These calculated values have been blurred a little, so none is exact.

Modelling the Ru (31-40) grain boundary with O at interstitial site 1 with approximate r2SCAN (VASP, on a learned potential's structure, coarse mesh), one finds that the segregation energy per defect is about -1.6 eV.
Next is vacancy-assisted diffusion of substitutional vanadium on Au sites in fcc Au, where approximate r2SCAN puts the highest TS energy among impurity hops at 1.05 eV.
The upper bound on the 3D migration barrier for W migration by the interstitial mechanism in SnO2 (P42/mnm, rutile, charge +6) (remark: r2SCAN's barrier changed by -0.32 eV from the smaller supercell to the larger, so it may not be converged in the cell's size; In r2SCAN another form that isn't compact lies up to 0.2 eV below the one that the barrier counts from; The lowest form's or the saddle's largest moves, in the smaller cell and then in HSE06, add up to over 0.8 Å, so HSE06's value is less sure), according to approximate r2SCAN, is 2.19 eV.
System: Se for Ge in plane 3 (site 3, with 1 Ti, 1 Ge and 2 Si as neighbours) at a contact of amorphous Ti0.62(Si,Ge)0.38 on Si0.5Ge0.5, sample 3; functional: approximate r2SCAN (Ansatz, on VASP's structure); electron SBH shift: about -0.6 eV.
According to approximate r2SCAN, the relative solute energy in bulk Si0.75Ge0.25 (solute in bulk Si taken as zero) for Li as an interstitial at the interface of Si0.75Ge0.25 on Si(110) (1.19×10¹⁴ per cm²) (remark: the alloy is an ordered stand-in) equals about -0.02 eV.
Approximate r2SCAN barrier to long-range migration in three dimensions for interstitial Pt diffusion in zinc-blende CdTe (q = 0): about 1.1 eV.
For a NbPd3/silicon(110) stack (remark: this method failed its lab check), approximate r2SCAN with HSE06 band edges gives the Φ_Bp as about 0.86 eV.
The metastable transition level ε(3+/4+) measured from the VBM that approximate r2SCAN assigns to C on O's site next to Ca on Al's site in α-Al2O3 (R-3c) (remark: the host may rearrange around C_O–Ca_Al(+3)) is about 0.9 eV.
The approximate HSE06+SOC band offset CBM(second layer) − CBM(first layer) for GaSb/In0.5625Ga0.4375As0.25Sb0.75 on GaSb(001) is -0.41 eV.
Note on HgZnSe (18.75% Hg)/MgSSe (56.25% Se) grown on InP(001): band offset CBM(second layer) − CBM(first layer) with approximate HSE06+SOC is about 0.8 eV.
If you need the binding energy of the complex (O_Se^0 + v_W^- ⇌ (O_Se–v_W)^-, positive if bound) for a W vacancy defect neighboring an O substitutional on Se (VW–OSe) in 2H-WSe2 (P63/mmc), approximate r2SCAN gives 0.1 eV.
With exchange and correlation described by approximate HSE06, the metastable transition level ε(0/+) measured down from the CBM for Ca on Hf's site next to S on O's site in monoclinic HfO2 (P21/c) is about 4.7 eV.
[approximate HSE06] The binding energy of the complex (Fermi level in the middle of the gap, positive if bound) for N on S's site next to Re on Mo's site in 2H-MoS2 (P63/mmc) (remark: the donor level of Re_Mo is probably too deep) is 0.66 eV.
